Estimates for ideal, clean interfaces

{"formula": "orthorhombic Y3Ge4(001) on cubic Ir(111)", "xc": "estimated r2SCAN+rVV10", "work of separation per unit area [J m-2]": 3.72}
{"formula": "cubic CoGa(110) on tetragonal PbTiO3(210)", "xc": "estimated r2SCAN+rVV10", "remark": "this method failed a lab check: work of separation", "work of separation per unit area [J m-2]": 1.41}
{"formula": "Fm-3m NdSb(100) on Pm-3m BaZrO3(100)", "xc": "estimated r2SCAN+rVV10", "remark": "this method failed a lab check: work of separation", "work of separation per unit area [J m-2]": 0.89}
{"formula": "orthorhombic Ta5B6(010) on cubic AlAs(100)", "xc": "estimated r2SCAN+rVV10", "remark": "this method failed a lab check: work of separation", "work of separation per unit area [J m-2]": 1.91}
{"formula": "cubic CsAu(110) on orthorhombic BaZnOS(110)", "xc": "estimated r2SCAN+rVV10", "work of separation per unit area [J m-2]": 0.75}
{"formula": "cubic YB12(110) on cubic Mg2Ge(110)", "xc": "estimated r2SCAN+rVV10", "remark": "this method failed a lab check: work of separation", "work of separation per unit area [J m-2]": 2.08}
{"formula": "I41md NbAs(101) on Pnma TcP3(100)", "xc": "estimated r2SCAN+rVV10", "remark": "this method failed a lab check: work of separation", "work of separation per unit area [J m-2]": 2.24}
{"formula": "hexagonal Mo2GaC(0001) on A15 Cr3Si(111)", "xc": "estimated r2SCAN+rVV10", "work of separation per unit area [J m-2]": 5.66}
{"formula": "hexagonal YB2(10-11) on monoclinic NbSe3(001)", "xc": "estimated r2SCAN+rVV10", "work of separation per unit area [J m-2]": 1.76}
{"formula": "Fddd Ag2SeO4(001) on R-3m Tl2O(0001)", "xc": "estimated r2SCAN+rVV10", "work of separation per unit area [J m-2]": 0.57}
{"formula": "R-3m PdCoO2(01-15) on P63/mmc Ru2B3(10-12)", "xc": "estimated r2SCAN+rVV10", "work of separation per unit area [J m-2]": 4.3}
{"formula": "bcc Mo(110) on hexagonal CrSi2(10-10)", "xc": "estimated r2SCAN+rVV10", "remark": "this method failed a lab check: work of separation", "work of separation per unit area [J m-2]": 4.7}
{"formula": "P213 PtAl(111) on P-3m1 SiTe2(10-10)", "xc": "estimated r2SCAN+rVV10", "work of separation per unit area [J m-2]": 2.03}
{"formula": "delafossite PtCoO2(11-20) on trigonal BiPO4(10-10)", "xc": "estimated r2SCAN+rVV10", "remark": "this method failed a lab check: work of separation", "work of separation per unit area [J m-2]": 1.06}
{"formula": "scheelite-type ZrGeO4(112) on chalcopyrite AgAlTe2(101)", "xc": "estimated r2SCAN+rVV10", "work of separation per unit area [J m-2]": 0.74}
{"formula": "AlB2-type ThNi2(0001) on trigonal Ag2F(10-10)", "xc": "estimated r2SCAN+rVV10", "work of separation per unit area [J m-2]": 3.59}
{"formula": "rock-salt InTe(100) on orthorhombic Sr3P4(100)", "xc": "estimated r2SCAN+rVV10", "remark": "this method failed a lab check: work of separation", "work of separation per unit area [J m-2]": 0.95}
{"formula": "cubic LaSn3(100) on tetragonal ZnGa2S4(100)", "xc": "estimated r2SCAN+rVV10", "remark": "this method failed a lab check: work of separation", "work of separation per unit area [J m-2]": 1.09}
{"formula": "cubic NiAl(111) on cubic ZrC(100)", "xc": "estimated r2SCAN+rVV10", "work of separation per unit area [J m-2]": 3.17}
{"formula": "Ir(111) on NbN(001) (rock salt structure)", "xc": "estimated r2SCAN+rVV10", "remark": "this method has passed no lab check, and failed one on pairs that react", "interface separation energy [J m-2]": 3.76}
{"formula": "hexagonal NbSi2(10-10) on cubic Fe(100)", "xc": "estimated r2SCAN+rVV10", "work of separation per unit area [J m-2]": 4.34}
{"formula": "Pmmn Cu3Al(021) on P4/mbm Hf3Ge2(111)", "xc": "estimated r2SCAN+rVV10", "work of separation per unit area [J m-2]": 3.02}
{"formula": "interface between Cd(0001) and LaInO3(001) (orthorhombic perovskite type)", "xc": "estimated r2SCAN+rVV10", "remark": "this method failed a lab check: a work of adhesion's change between two substrates", "interface separation energy [J m-2]": 0.72}
{"formula": "bcc Mo(110) on L12 CuAu3(110)", "xc": "estimated r2SCAN+rVV10", "work of separation per unit area [J m-2]": 3.63}